Machine-learning estimates for materials that may not exist (not simulated directly)

When the junction between CdSe and InAs, strained to InAs (001) is calculated with ML-HSE06 + SOC (remark: this method failed a lab check), the conduction-band edge of InAs above that of CdSe is -0.29 eV.
We ran an ML model of a dielectric-dependent hybrid + SOC on PbZr0.75Ti0.25O3/Ba0.5Pb0.5SnO3 on Sr0.5Pb0.5HfO3(001) (remark: this method failed a lab check) and found that its conduction-band edge of Ba0.5Pb0.5SnO3 above that of PbZr0.75Ti0.25O3 is -1.10 eV.
When ordered AgInTe0.5Se1.5 in C2, #5 is calculated with ML-r²SCAN+rVV10, the isotropic average of the lattice thermal conductivity tensor at 300 K without isotopic disorder (phonon Boltzmann equation, r2SCAN meta-GGA) is 0.68 W/m·K.
When Cu2CdBaPo4 in I-42m is calculated with ML-DFT-r2SCAN, the shear modulus G is 10.6 GPa.
When the Ca-Y-Ir-Ga compound CaYIr4Ga2 in P-6m2, #187 is calculated with ML-DFT-r2SCAN, the Drude plasma frequency is 3.55 eV.
When Al0.46W0.29Mo0.25 amorphous alloy is calculated with ML-DFT-r2SCAN (remark: a learned potential made the glass), the energy of formation is 0.10 eV atom⁻¹.
When CdSe/Al0.875Ga0.125As on Zn0.125Cd0.875Se(001) is calculated with ML-HSE06 + SOC (remark: this method failed a lab check), the valence-band edge of CdSe above that of Al0.875Ga0.125As is -0.65 eV.
When crystalline TaWN2 on amorphous ZrO2 with 7 O/nm² between them is calculated with ML-DFT-r2SCAN (remark: a learned potential made the glass; this method failed a lab check), the effective work function of the metal on the dielectric is 4.87 eV.
When the junction between In0.8125Ga0.1875As0.0625P0.9375 and In0.0625Ga0.9375As, strained to GaAs (001) is calculated with ML-HSE06 + SOC (remark: this method failed a lab check), the conduction-band edge of In0.0625Ga0.9375As above that of In0.8125Ga0.1875As0.0625P0.9375 is 0.02 eV.
We ran ML-r²SCAN+rVV10 on bilayer PbCl2 (remark: this method failed a lab check) and found that its separation work is 0.254 J m⁻².
When I-42d CuAlSe2(101)/P63mc ZnO(10-10) is calculated with ML-r²SCAN+rVV10 with HSE06 band edges, the valence-band edge of CuAlSe2 above that of ZnO is 1.74 eV.
We ran ML-DFT-r2SCAN on the V-Au-Ti compound VAu8Ti2 in Cm, #8 and found that its Drude plasma frequency is 2.23 eV.